Values estimated by a neural network for real and hypothetical materials (not simulated directly)

With ML-DFT (r2SCAN), we obtain for Zn4TaY2Si3 (space group P-4m2, no. 115) a shear modulus of 52 GPa.

Calculations on amorphous B43Ti40Zr17 oxide with ML-r2SCAN with HSE06's shift (remark: a learned potential made the glass; this method failed a lab check) yield an estimated Tauc gap of 4.3 eV.

With ML-DFT (r2SCAN), we obtain for Hf2Cu2O5 (space group Immm, no. 71) an electronic permittivity of 5.2.

Calculations on R-3m PtCoO2(0001) on Pnma SrHfO3(010) with ML-r2SCAN+rVV10 (remark: this method failed a lab check) yield a work of separation of 2.6 J/m².

With ML-HSE06+SOC, we obtain for the ZnSe/AlGaAs (93.75% Al) interface on GaAs(110) (remark: this method failed a lab check) an electron barrier from the first layer into the second of 0.2 eV.

With ML-r2SCAN+rVV10 with HSE06 band edges, we obtain for InAs (110) (F-43m) on LaCuOSe (100) (P4/nmm) a valence offset (film less substrate) of 0.2 eV.

With ML-r2SCAN+rVV10, we obtain for the (010) facet of HfK2Te3 (space group P21/c, no. 14) an ionization potential of 3.7 eV.

Calculations on ZnZr3B (space group P-3m1, no. 164) with ML-DFT (r2SCAN) yield an estimated band gap of 0.0 eV.

Calculations on Pu2H2S3Cl (space group P3m1, no. 156) with ML-r2SCAN+rVV10 yield an electron effective mass of 16 m_e.

With ML-hybrid DFT (HSE06), we obtain for LiCuP2Te3 (space group Cm) a static dielectric constant of 20.

With ML-DFT (r2SCAN), we obtain for a-Ge30As13Sb5S52 (remark: a learned potential made the glass) a static dielectric constant of 12.

With ML-DFT (r2SCAN), we obtain for CsRuTe2O8 (space group P-1, no. 2) (absolute temperature 300 K) an isotopically pure lattice thermal conductivity of 3 W/(m K).

Calculations on AlSb/In0.25Ga0.75As on GaSb(001) with ML-HSE06+SOC (remark: this method failed a lab check) yield an electron barrier from the first layer into the second of -1.3 eV.

With ML-GW (G0W0@r2SCAN), we obtain for AgGdO2 (space group R-3m, no. 166) an estimated band gap of 4.1 eV.

Calculations on crystalline Nb3YC4 deposited on a-HfSiO4 with ML-DFT (r2SCAN) (remark: a learned potential made the glass) yield a unrelaxed work of separation of 1.6 J/m².

With ML-r2SCAN+rVV10, we obtain for the (331) facet of Fe2AgZr (space group Fm-3m, no. 225) a work function of 4.0 eV.

With ML-DFT (r2SCAN), we obtain for amorphous 85.1HfO2-9.8Al2O3-5.2Ta2O5 (mol%) (remark: a learned potential made the glass) a static dielectric constant of 18.

Calculations on CdBr2 (0001) (P63mc) [4H polytype] on a Sr3GaN3 (0001) (P63/m) substrate with ML-r2SCAN+rVV10 (remark: this method failed a lab check) yield a work of separation of 0.3 J/m².

Calculations on BiPd4 (space group Imma, no. 74) with ML-DFT (r2SCAN) yield a plasma frequency of 3.7 eV.

Calculations on AlTi2N MAX phase with ML-DFT (r2SCAN) yield a resistivity at 300 K of 19 μΩ cm.

Calculations on TaAl3 on Ge(111) with ML-r2SCAN with HSE06 band edges (remark: this method failed a lab check) yield an electron barrier of 0.6 eV.

With ML-r2SCAN+rVV10, we obtain for a Cu (111) contact to 1L arsenene a unrelaxed work of separation of 1.2 J/m².

Calculations on the In0.5Al0.125Ga0.375As/In0.125Al0.4375Ga0.4375P interface on In0.75Al0.25As(001) with ML-HSE06+SOC (remark: this method failed a lab check) yield an electron barrier from the first layer into the second of 0.4 eV.

With ML-r2SCAN with HSE06 band edges, we obtain for the oxygen self-interstitial (O_i) in VMnO3 (space group Cmcm, no. 63) (optimal growth conditions for forming the defect) (remark: further charges may be stable) a formation energy with Fermi level in mid gap of 1.7 eV.